Surrogate-model predictions

ML-estimated r2SCAN+rVV10 predicts that hexagonal TaS2(0001) on trigonal La2O3(0001) (remark: this method failed a lab check: work of separation) has a work of separation of 0.69 J/m².
ML-estimated r2SCAN+rVV10 gives orthorhombic YSi(001) on cubic ThN(100) a work of separation of 1.45 J/m².
ML-estimated r2SCAN+rVV10 predicts that cubic TiRu(100) on tetragonal ZnSiAs2(100) (remark: this method failed a lab check: work of separation) has a work of separation of 2.93 J/m².
ML-estimated r2SCAN+rVV10 gives fcc Rh(100) on tetragonal VNi3(001) a work of separation of 5.7 J/m².
ML-estimated r2SCAN+rVV10 gives P42/mnm IrO2(101) on Pnma CaSnO3(010) (remark: this method failed a lab check: work of separation) a work of separation of 1.71 J/m².
ML-estimated r2SCAN+rVV10 predicts that cubic TmMg(100) on orthorhombic CoAsS(100) (remark: this method failed a lab check: work of separation) has a work of separation of 3.03 J/m².
ML-estimated r2SCAN+rVV10 predicts that scheelite CaWO4(112) on trigonal SnSe2(0001) has a work of separation of 0.29 J/m².
ML-estimated r2SCAN+rVV10 gives P63/mmc CaIn2P2(0001) on Pnma SrY2O4(001) a work of separation of 1.2 J/m².
ML-estimated r2SCAN+rVV10 gives Rh(001) on a CuAl2-type Ni2B(112) substrate (remark: this method has passed no lab check, and failed one on pairs that react) a work of separation of 4.62 J/m².
ML-estimated r2SCAN+rVV10 gives CsCl-type NdZn(100) on hexagonal Ti(10-10) a work of separation of 3.11 J/m².
ML-estimated r2SCAN+rVV10 gives K(110) on a pseudobrookite-type Ta3N5(011) substrate (remark: this method failed its lab check) a work of separation of 1.22 J/m².
ML-estimated r2SCAN+rVV10 predicts that tetragonal CrO2(101) on hexagonal GaN(10-10) (remark: this method failed a lab check: work of separation) has a work of separation of 1.6 J/m².
ML-estimated r2SCAN+rVV10 gives Im-3m Nb(110) on Im-3m Na(100) a work of separation of 1.03 J/m².
ML-estimated r2SCAN+rVV10 predicts that cubic MgPd(111) on rhombohedral RbErO2(10-14) (remark: this method failed a lab check: work of separation) has a work of separation of 0.98 J/m².
ML-estimated r2SCAN+rVV10 predicts that I41md NbP(001) on Pm-3n Mo3Ge(100) has a work of separation of 4.87 J/m².
ML-estimated r2SCAN+rVV10 predicts that cubic Ca(111) on hexagonal Zr5Si3(0001) has a work of separation of 1.81 J/m².
ML-estimated r2SCAN+rVV10 gives Fd-3m HfW2(111) on P21/m HfSe3(001) (remark: this method failed a lab check: work of separation) a work of separation of 3.34 J/m².
ML-estimated r2SCAN+rVV10 gives Pnma SrRuO3(010) on Pm-3m SrTl(110) a work of separation of 2.2 J/m².
ML-estimated r2SCAN+rVV10 gives orthorhombic YCuS2(100) on tetragonal SnO(001) a work of separation of 0.45 J/m².
ML-estimated r2SCAN+rVV10 predicts that Pm-3m SrTl(110) on I-42d CuInS2(101) (remark: this method failed a lab check: work of separation) has a work of separation of 1.57 J/m².
ML-estimated r2SCAN+rVV10 gives P6/mmm BaAg5(11-21) on P-3m1 Rb2PtC2(10-10) (remark: this method failed a lab check: work of separation) a work of separation of 0.55 J/m².
ML-estimated r2SCAN+rVV10 gives hexagonal WC(11-20) on cubic SrF2(111) (remark: this method failed a lab check: work of separation) a work of separation of 0.69 J/m².
ML-estimated r2SCAN+rVV10 gives hexagonal Hf3Al3C5(0001) on fluorite-type NiSi2(111) a work of separation of 2.73 J/m².
ML-estimated r2SCAN+rVV10 gives fcc Pt(100) on hexagonal WS2(0001) (remark: this method failed a lab check: work of separation) a work of separation of 1.56 J/m².
ML-estimated r2SCAN+rVV10 gives P42/mnm TaO2(100) on P42/m La2Pd2O5(110) (remark: this method failed a lab check: work of separation) a work of separation of 1.53 J/m².
ML-estimated r2SCAN+rVV10 gives C15 LuIr2(111) on orthorhombic TiGe2(010) a work of separation of 3.87 J/m².
ML-estimated r2SCAN+rVV10 predicts that orthorhombic W2C(010) on C15 MgCu2(110) has a work of separation of 3.83 J/m².
ML-estimated r2SCAN+rVV10 predicts that η′-Cu6Sn5(110) on orthorhombic Ru2Si(001) has a work of separation of 3.03 J/m².
ML-estimated r2SCAN+rVV10 gives Pm-3m Ba3SnO(100) on Fd-3m SrPd2(100) a work of separation of 2.2 J/m².
ML-estimated r2SCAN+rVV10 gives tetragonal Nb4O5(101) on orthorhombic Pd3Te2(110) a work of separation of 2.01 J/m².
ML-estimated r2SCAN+rVV10 gives Pm-3m PrCd(111) on Fm-3m KBr(100) (remark: this method failed a lab check: work of separation) a work of separation of 0.41 J/m².
ML-estimated r2SCAN+rVV10 predicts that P213 RhSi(111) on F-43m BAs(111)B (remark: this method failed a lab check: work of separation) has a work of separation of 3.19 J/m².